## Ba3CaZnSiTeO6 (space group P63mc), at 300 K
ML-r²SCAN+rVV10 results
cutoff frequency for 90% of the phonon heat transport: 147 cm⁻¹

## KDy2AgS4 (space group Cmcm)
ML-DFT-r2SCAN results
band center of the strongest IR absorption: 161 cm⁻¹

## CsRbGeF6 (space group P21/c)
ML-DFT-r2SCAN results
hole density-of-states effective mass: 23.8 m_e

## Rb3GaV2O8 (space group P-3m1)
ML-r²SCAN shifted to the HSE06 gap results
maximum theoretical PV efficiency for a 0.5-micrometer-thick absorber (direct absorption only): 0.0 %

## Cs2MoSe4 (space group C2/c)
ML-r²SCAN with spin–orbit coupling results
valence-band linear Rashba/Dresselhaus spin-splitting coefficient: 0.0000 eV Å

## Ba5Ta2Mn4Sb2O19 (space group I-4)
ML-r²SCAN+U results
predicted electronic band gap E_g with SOC included: 1.99 eV

## Sc3Nb9Ni4 (space group Pmm2)
ML-DFT-r2SCAN results
ρλ along the worst axis: 26.0 ×10⁻¹⁶ Ω m²

## Ba2Mg (space group P63/mmc)
ML-DFT-r2SCAN results
reflectivity for light of wavelength 633 nm: 54.8 %

## Sr3Ga3Al2 (space group Cmcm)
ML-DFT-r2SCAN results
dip reflectance: 51.3 %

## Ta7Al10 (space group R-3m)
ML-DFT-r2SCAN results
energy of the lowest-lying plasmon: 19.3 eV

## Ba2Ti4SnSi3 (space group P4mm)
ML-DFT-r2SCAN results
elastic constant C44: 40.2 GPa

## Y(AsF4)2 (space group P21)
ML-r²SCAN+U results
∂E_g/∂p: -27 meV/GPa